Machine-learning estimates, not calculations

Calculations on the monoclinic hafnium tritelluride (001)/cubic yttrium dihydride (111) interface with estimated r²SCAN+rVV10 yield a W$_{sep}$ of 1.2 J m-2. With estimated r²SCAN+rVV10, we obtain for P-6m2 WC(11-20) on C2/m Ni3Sn4(100) a W$_{sep}$ of 4.33 J m-2. Calculations on the cubic rhodium(110)/cubic NdMg$_2$(111) interface with estimated r²SCAN+rVV10 yield a W$_{sep}$ of 4.28 J m-2. With estimated r²SCAN+rVV10, we obtain for the cubic ZrRu(110)/cubic HfRu(100) interface a W$_{sep}$ of 4.69 J m-2. With estimated r²SCAN+rVV10, we obtain for P4/nmm PrOBr(001) on Pm-3m SrTiO3(100) a W$_{sep}$ of 0.4 J m-2. With estimated r²SCAN+rVV10, we obtain for the trigonal platinum diselenide (0001)/rhombohedral strontium nitride iodide (10$\bar{1}$4) interface (remark: this method failed a lab check: work of separation) a W$_{sep}$ of 0.47 J m-2. Calculations on Fm-3m Li2Se(111) on P63/mmc Li3P(0001) with estimated r²SCAN+rVV10 yield a W$_{sep}$ of 1.02 J m-2. With estimated r²SCAN+rVV10, we obtain for Im-3m Cr(110) on P63/mcm Hf5Al3N(10-10) a W$_{sep}$ of 3.57 J m-2. With estimated r²SCAN+rVV10, we obtain for the rhombohedral KSmS$_2$(0001)/tetragonal digallium pentatelluride (100) interface a W$_{sep}$ of 0.31 J m-2. With estimated r²SCAN+rVV10, we obtain for I41/amd Mo2N(001) on Fm-3m Pd(100) a W$_{sep}$ of 3.83 J m-2. Calculations on the rhombohedral PtTe(0001)/tetragonal potassium tetrachloroplatinate (100) interface with estimated r²SCAN+rVV10 (remark: this method failed a lab check: work of separation) yield a W$_{sep}$ of 0.22 J m-2. Calculations on the orthorhombic silver thiophosphate (010)/hexagonal zinc sulfide (10$\bar{1}$0) interface with estimated r²SCAN+rVV10 yield a W$_{sep}$ of 0.51 J m-2.